These calculated values have been blurred a little, so none is exact

Formula, Space group, System, Functional, Remark, Result
alpha-Al2O3, R-3c, C on O's site next to Ca on Al's site, approximate HSE06, -, ε(1-/2-) − E_v 4.87 eV
monoclinic HfO2, P21/c, In on Hf's site next to Ta on Hf's site, approximate HSE06, -, acceptor ionization energy (0/1-) 4.83 eV
4H-SiC, -, defect pair of chlorine at the carbon position and a hydrogen interstitial, approximate HSE06, -, "E_b ((Cl_C-H_i)[1+] formed from Cl_C[2+] + H_i[1-], positive = bound) 1.94 eV"
periclase (MgO), -, defect pair of titanium at the magnesium position and a hydrogen interstitial, approximate HSE06, -, "E_b (Fermi level in the middle of the gap, positive = bound) -0.21 eV"
beta-Ga2O3, -, defect pair of carbon at the oxygen position and lithium at the gallium position, approximate HSE06, C_O–Li_Ga(-1) has rearranged away from the named sites, E_c − ε(2+/1-) 0.9 eV
wurtzite ZnO, -, defect pair of magnesium at the zinc position and a vacancy on the oxygen sublattice, approximate HSE06, -, "E_b ((Mg_Zn-V_O)[2+] formed from Mg_Zn[0] + V_O[2+], positive = bound) -0.46 eV"
monoclinic Ga1 In1 O4 Zn1, #10, "defect pair of hafnium at the indium position and a fluorine interstitial, an ordered alloy", approximate HSE06, Hf_In–F_i can rearrange into a lower defect; F_i can rearrange into a lower defect, "E_b (Fermi level in the middle of the gap, positive = bound) 0.5 eV"
wurtzite AlN, P63mc, B on Al's site next to a vacancy of Al, approximate HSE06, B_Al–v_Al(+3) can rearrange into a lower defect; the host may rearrange around B_Al–v_Al(+3); B_Al–v_Al can rearrange into a lower defect; v_Al can rearrange into a lower defect, "E_b ((B_Al-V_Al)[3+] formed from B_Al[1+] + V_Al[1+] + h⁺, positive = bound) 0.72 eV"
hexagonal La2O3, P-3m1, Ge on La's site next to N on O's site, approximate HSE06, -, ε(2+/0) − E_v 1.7 eV
diamond cubic Si, -, defect pair of substitutional aluminum and substitutional platinum, approximate HSE06, -, "E_b (neutral pair from neutral constituents, positive = bound) 1.74 eV"
bixbyite In2O3, -, defect pair of interstitial oxygen and interstitial oxygen, approximate HSE06, -, "E_b ((O_i-O_i)[2+] formed from O_i[1+] + O_i[1+], positive = bound) -0.12 eV"
monoclinic ordered Hf0.5Zr0.5O2, #7, "defect pair of carbon at the oxygen position and fluorine at the oxygen position, an ordered alloy", approximate HSE06, -, "E_b (neutral pair from neutral constituents, positive = bound) 2.17 eV"
CdTe, F-43m, "Be migration by the interstitial mechanism, zinc-blende, charge +2", approximate r²SCAN, -, 3D migration barrier 1.31 eV
wurtzite GaN, P63mc, Ge on Ga's site next to interstitial F, approximate HSE06, -, ε(2+/0) − E_v 0.17 eV
sinoite (Si2N2O), -, defect pair of a vacancy on the oxygen sublattice and a hydrogen interstitial, approximate HSE06, the atom fills the vacancy, "E_b (neutral pair from neutral constituents, positive = bound) 1.53 eV"
fluorite-type CaF2, -, "V_Ca-mediated Cu_Ca diffusion, charge state -2, unpaired electrons: 1", approximate r²SCAN, -, 3D migration barrier 0.92 eV